Machine-learning estimates for real and hypothetical materials.

According to ML-r2SCAN, Ga$_2$AsP(001) covered by Sc$_5$Sn$_3$ has a γ$_{int}$ of -0.7 J/m^2.